Estimates for ideal, clean interfaces

Fe(110)/Y2SiO5(−111) by ML-estimated r2SCAN+rVV10 (remark: this method failed a lab check: a work of adhesion's change between two substrates) -> work of separation W_sep 1.38 J/m^2
P4/mmm CoPt(001) on P63/mmc Pr(0001) by ML-estimated r2SCAN+rVV10 -> work of separation W_sep 4.07 J/m^2